Values estimated by a neural network (not calculations)

Task: estimate the ML-r2SCAN meta-GGA result for SmFeIr [Pnma] (remark: 4f moments left out).
Answer: energy gain of the FM state over the most stable alternative spin configuration -19 meV per magnetic atom

Q: What does ML-r²SCAN with spin–orbit coupling give for C11H17N5S2 [Cm]?
A: The electronic band gap at the r2SCAN+SOC level is 3.20 eV.

Task: estimate the ML-r2SCAN meta-GGA result for strontium gallate [Fd-3m].
Answer: Frohlich constant for electrons 1.65

Task: estimate the ML-HSE06 hybrid DFT result for AgAl5S8 [P-4].
Answer: net magnetic moment μ 0.000 μB per atom

Q: What does ML-r2SCAN meta-GGA give for Pt6Zn5Ir [Immm]?
A: The Poisson's ratio ν is 0.348.

Task: estimate the ML-r2SCAN meta-GGA result for Y3MoPd7 [P2221].
Answer: mean sound velocity v_m 2.51 km/s

Q: What does ML-r²SCAN+rVV10 give for the interface between Cu(001) and SrF2(111) (fluorite type) (remark: this method failed a lab check)?
A: The work of adhesion (lesser of the work of separation and twice the metal surface energy) is 0.480 J/m^2.

Q: What does ML-r2SCAN meta-GGA give for Ba4YZn5 [P4/mmm]?
A: The DOS at E_F with SOC is 0.71 per eV per atom.